These calculated values have been blurred a little, so none is exact

{"formula": "zinc-blende indium phosphide", "sg": "F-43m", "case": "C(P)–Be(In) pair", "xc": "approximate HSE06", "binding energy (positive if they attract) (Be_In(-1) + C_P(-1) → Be_In–C_P(-2)) [eV]": -0.87}
{"formula": "o-hafnium oxide", "sg": "Pca21", "case": "V(O)–Zr(Hf) pair", "xc": "approximate HSE06", "transition level above valence band (-1/-2) [eV]": 5.59}
{"formula": "MgO (magnesium oxide)", "sg": "Fm-3m", "case": "V(Mg)–Ga(Mg) pair", "xc": "approximate HSE06", "binding energy (positive if they attract) (Ga_Mg(+1) + v_Mg(0) → Ga_Mg–v_Mg(+1)) [eV]": -0.01}
{"formula": "4H-silicon carbide", "sg": "P63mc", "case": "diffusion of the Se(Si)-V(Si) complex, charge state -2", "xc": "approximate r2SCAN", "migration barrier (within the (0 0 1) plane) [eV]": 5.53}
{"formula": "InGaZnO4", "sg": "P2/m", "case": "Hf on In's site next to W on In's site, an ordered alloy", "xc": "approximate HSE06", "binding energy (positive if they attract) (Hf_In(+1) + W_In(+2) → Hf_In–W_In(+3)) [eV]": -0.46}
{"formula": "tetragonal strontium titanate", "sg": "I4/mcm", "case": "La(Sr)–La(Sr) pair", "xc": "approximate HSE06", "remark": "sensitive to the host's soft mode; the perfect host can distort, which the reference lacks", "binding energy (positive if they attract) (between neutral defects) [eV]": -0.86}
{"formula": "c-silicon", "case": "O(i)–Pt(Si) pair", "xc": "approximate HSE06", "transition level above valence band (0/-1) [eV]": 0.23}
{"formula": "CaF2 (calcium fluoride)", "sg": "Fm-3m", "case": "V(Ca)–O(F) pair", "xc": "approximate HSE06", "remark": "O_F–v_Ca(+1) can rearrange into a lower defect; the host may rearrange around O_F–v_Ca(+1); the host may rearrange around O_F–v_Ca(-1); O_F–v_Ca can rearrange into a lower defect", "transition level above valence band (+1/-1) [eV]": 2.47}
{"formula": "cubic gallium arsenide", "case": "In(Ga)–B(Ga) pair", "xc": "approximate HSE06", "binding energy (positive if they attract) (between neutral defects) [eV]": -0.04}
{"formula": "hafnon (hafnium silicate)", "case": "Ti(Hf)–P(Si) pair", "xc": "approximate HSE06", "binding energy (positive if they attract) (P_Si(+1) + Ti_Hf(0) → P_Si–Ti_Hf(+1)) [eV]": 0.26}
{"formula": "bixbyite indium oxide", "case": "Hf(In)–Ge(In) pair", "xc": "approximate HSE06", "binding energy (positive if they attract) (Ge_In(+1) + Hf_In(+1) → Ge_In–Hf_In(+2)) [eV]": -0.59}
{"formula": "m-zirconia", "case": "Sr(Zr)–Ge(Zr) pair", "xc": "approximate HSE06", "remark": "the host may rearrange around Ge_Zr–Sr_Zr(+1); a lower state of Ge_Zr–Sr_Zr(+1) may be missing; the host may rearrange around Ge_Zr–Sr_Zr(0)", "transition level below conduction band (+1/0) [eV]": 4.49}
{"formula": "2H-MoS2", "sg": "P63/mmc", "case": "F on S's site next to a vacancy of Mo", "xc": "approximate HSE06", "remark": "v_Mo(-3) may not be converged", "binding energy (positive if they attract) (Fermi level at the conduction band's bottom) [eV]": 2.23}
{"formula": "HfZrO4 (HZO)", "sg": "Pc", "case": "Ga(Hf)–Al(Hf) pair, alloy with ordered site occupancy", "xc": "approximate HSE06", "binding energy (positive if they attract) (Al_Hf(-1) + Ga_Hf(-1) → Al_Hf–Ga_Hf(-2)) [eV]": 0.32}
{"formula": "α-quartz silica", "sg": "P3221", "case": "Sn(Si)–B(Si) pair", "xc": "approximate HSE06", "binding energy (positive if they attract) (Fermi level at mid-gap) [eV]": 0.32}
{"formula": "zinc-blende AlAs", "sg": "F-43m", "case": "Te on As's site next to interstitial H", "xc": "approximate HSE06", "binding energy (positive if they attract) (Te_As(+1) + H_i(-1) → Te_As–H_i(0)) [eV]": 0.49}
{"formula": "wurtzite gallium nitride", "case": "S(N)–F(N) pair", "xc": "approximate HSE06", "transition level above valence band (+3/+1) [eV]": 1.89}
{"formula": "rhombohedral lanthanum aluminate", "sg": "R-3c", "case": "Sr(La)–N(O) pair", "xc": "approximate HSE06", "binding energy (positive if they attract) (N_O(0) + Sr_La(-1) → N_O–Sr_La(-1)) [eV]": -0.33}
{"formula": "diamond-cubic Ge", "sg": "Fd-3m", "case": "Ga on Ge's site next to Sb on Ge's site", "xc": "approximate HSE06", "binding energy (positive if they attract) (Fermi level at mid-gap) [eV]": 0.68}
{"formula": "h-boron nitride", "case": "B(N)–Al(B) pair", "xc": "approximate HSE06", "binding energy (positive if they attract) (Al_B(0) + B_N(-1) → Al_B–B_N(-1)) [eV]": 0.25}
{"formula": "tetragonal tin monoxide", "sg": "P4/nmm", "case": "diffusion of interstitial zinc, charge state 0", "xc": "approximate HSE06", "migration barrier (within the (0 0 1) plane) [eV]": 0.04}
{"formula": "theta-alumina", "case": "V(Al)–Mg(Al) pair", "xc": "approximate HSE06", "remark": "Mg_Al–v_Al(-4) may not be converged; Mg_Al–v_Al can rearrange into a lower defect; v_Al(-3) may not be converged", "binding energy (positive if they attract) (Fermi level at mid-gap) [eV]": -1.06}
{"formula": "wurtzite aluminum nitride", "sg": "P63mc", "case": "Li(Al)–Hf(Al) pair", "xc": "approximate HSE06", "binding energy (positive if they attract) (Fermi level at the conduction band's bottom) [eV]": 0.66}
{"formula": "WS2", "sg": "P63/mmc", "case": "Zn migration by the interstitial mechanism, bulk 2H, charge 0", "xc": "approximate r2SCAN", "migration barrier (within the (0 0 1) plane) [eV]": 0.79}
{"formula": "diamond (carbon)", "case": "O(C)–Ge(C) pair", "xc": "approximate HSE06", "transition level below conduction band (0/-1) [eV]": 1.73}
{"formula": "wurtzite ZnO", "sg": "P63mc", "case": "Cu on Zn's site next to Ga on Zn's site", "xc": "approximate HSE06", "transition level above valence band (+1/0) [eV]": 2.3}
{"formula": "cubic scandium oxide", "case": "H(i)–V(Sc) pair", "xc": "approximate HSE06", "transition level above valence band (-2/-4) [eV]": 5.01}
{"formula": "rutile tin dioxide", "case": "Nb(Sn)–Al(Sn) pair", "xc": "approximate HSE06", "transition level above valence band (+1/0) [eV]": 0.2}
{"formula": "hexagonal lanthanum oxide", "sg": "P-3m1", "case": "V(La)–Ge(La) pair", "xc": "approximate HSE06", "remark": "the host may rearrange around Ge_La–v_La(-4); Ge_La–v_La(-4) may not be converged; Ge_La–v_La can rearrange into a lower defect", "transition level above valence band (-2/-4) [eV]": 4.04}
{"formula": "CuAu-I ordered InGaAs2", "sg": "P-4m2", "case": "Si on In's site next to Sn on In's site, an ordered alloy", "xc": "approximate HSE06", "binding energy (positive if they attract) (Si_In(+1) + Sn_In(+1) → Si_In–Sn_In(+2)) [eV]": -0.01}
{"formula": "zinc-blende GaP", "sg": "F-43m", "case": "Cd on Ga's site next to O on P's site", "xc": "approximate HSE06", "transition level above valence band (0/-2) [eV]": 2.24}
{"formula": "anatase titanium dioxide", "sg": "I41/amd", "case": "diffusion of interstitial zinc, charge state +2", "xc": "approximate HSE06", "migration barrier (in all three dimensions) [eV]": 0.47}